Calculated results with some random noise added

* wurtzite AlN (P63mc), Ca on Al's site next to a vacancy of N: approximate DFT-HSE06 donor ionization energy (+/0) 3.95 eV
* beta-Ga2O3 (C2/m), C on O's site next to F on O's site: approximate DFT-HSE06 (remark: C_O–F_O(+5) may not be converged; the host may rearrange around C_O–F_O(+3)) (5+/3+) thermodynamic transition level below the conduction band edge 2.07 eV